Machine-learning estimates, not calculations

compound  theory  remark  work of separation [J/m²]
F-43m InAs(110)/F-43m CuCl(110)  surrogate r2SCAN+rVV10  -  0.43
P2₁/c MoO₂(010)/P6/mmm YSi₂(10-10)  surrogate r2SCAN+rVV10  -  1.94
P-3m1 Sb₂Te(0001)/Im-3m Cr(111)  surrogate r2SCAN+rVV10  -  2.46
I41md TaAs(101) on P63/mmc Ti(10-11)  surrogate r2SCAN+rVV10  -  4.32
P4/mmm CoPt(001)/I-4 Zr₃Te(110)  surrogate r2SCAN+rVV10  -  5.02
P4/nmm Ta₂Se(001)/P6₃/mmc AgCoO₂(0001)  surrogate r2SCAN+rVV10  this method failed a lab check: work of separation  1.11
C2/c Cu6Sn5(100) on Cmc21 BaZnF4(010)  surrogate r2SCAN+rVV10  this method failed a lab check: work of separation  0.38
Pm-3m LaAlO3(100) on Fm-3m MgSe(100)  surrogate r2SCAN+rVV10  -  1.12
I4₁/amd YPO₄(100)/R-3m RbDyO₂(0001)  surrogate r2SCAN+rVV10  -  0.36
P6₃/mmc Ti₂GaC(10-10)/Im-3m W(110)  surrogate r2SCAN+rVV10  -  3.34
Fm-3m PtSn2(110) on Pm-3m CuAu3(110)  surrogate r2SCAN+rVV10  -  1.92
Cmcm LaRh(010)/P-6m2 NbN(10-10)  surrogate r2SCAN+rVV10  -  2.53
Fm-3m TaN(100)/I4₁/amd Sn(101)  surrogate r2SCAN+rVV10  -  1.43
Fd-3m La₂Hf₂O₇(110)/Pbcn MgTe₂O₅(001)  surrogate r2SCAN+rVV10  -  0.8
P6₃mc Ru₇B₃(0001)/F-43m AlP(111)A  surrogate r2SCAN+rVV10  this method failed a lab check: work of separation  3.72
P6/mmm SrPd₅(10-10)/R-3m Pt₂Te₃(0001)  surrogate r2SCAN+rVV10  -  1.76